crystal; theory; remark; barrier height ΦBn [eV]
ScNi2Ga on top of InGaAs2(001); ML-r2SCAN with HSE06 band edges; this method failed a lab check; -0.34